| Crystal | Theory | n-type Schottky barrier [eV] |
|---|---|---|
| Sb(0001) on CuAlO2(01−12) (delafossite structure) | ML-r2SCAN+rVV10 with HSE06 band edges | 1.86 |